Neural-network predictions for possibly hypothetical materials (not first-principles results):

We ran ML-DFT-r2SCAN on the Al<sub>2</sub>O<sub>3</sub>–Sn<sub>3</sub>Ti interface (remark: a learned potential made the glass) and found that its rigid work of separation is 0.58 J m-2.

We ran ML-HSE06 + spin-orbit coupling on InP/CdMgS (Cd fraction 0.625) grown on In<sub>0.25</sub>Ga<sub>0.75</sub>As(001) (remark: this method failed a lab check) and found that its VBO (first layer relative to the second layer) is 1.34 eV.